Estimates, from a fitted model

# ML-estimated band gap [eV]; ML-estimated average volume per atom [Å^3]; ML-estimated θ_D [kelvins]; ML-estimated coefficient of linear thermal expansion [10⁻⁶ K⁻¹]
Be2.94Sr0.06Sb2: 0.61 17.63 328 16.0
MnCl1.75Br0.25: 5.1 23.9 215 21.1
Rb3LaH6 (Fm-3m, No. 225): 4.1 21.8 218 22.3
InTe0.6Se0.4: 0.69 29.5 163 16.6
Mg6GeS5Br: 3.4 19.41 422 17.3
Cs1.9Rb0.1C2O4: 4.3 18.82 181 27.3
Al2GePbSe6: 2.0 25.8 198 10.7
B1.9Al0.1PdO4: 3.0 9.24 711 4.1
Pb0.3Eu0.7Se: 1.5 29.3 200 14.5
As2NiS6: 1.3 19.94 271 18.1
MgAs2S4: 2.2 22.6 250 15.8
Ga0.67Te2Ge0.33Cu: 0.80 27.0 226 9.7
FeTe0.996I0.004: 0.57 21.7 187 16.9
Zn2SbN2.7S0.3: 1.8 13.86 425 6.6
CoSi2.7Ge0.3P3: 1.4 15.55 598 7.6
Cu0.33Zn0.67SeO3: 3.0 13.51 310 13.7
PbAl0.3Te0.7: 0.42 31.2 128 20.0
Cu3LiSn1.99Hf0.01O6: 2.2 12.61 380 8.0
AsPFe: 0.22 14.00 604 9.6
BaSr2WO6: 3.7 15.35 325 10.1
RbNa5Se3: 2.3 28.0 240 30.8
Ba2SmAlS5: 3.3 26.1 270 13.6
Cs4Sn3PbBr12: 1.8 39.3 132 27.8
Rb0.9Cs0.1Br: 6.9 41.4 133 39.8
Tb3Sb2O10: 4.2 12.80 429 7.2
HoCu4B3O10: 2.6 10.70 458 7.3
CsAlSe2: 3.7 33.7 137 25.8
Tb3AlNiS7: 1.7 20.2 310 10.7
BaSe0.03Te0.97: 3.2 41.8 172 14.7
Sc0.01Y2.99GaS6: 2.8 22.6 318 11.1
MgN2H6Br0.08Cl1.92: 6.4 11.71 365 25.3
Rh2S2O (P2_1/c, No. 14): 0.9 14.30 371 8.4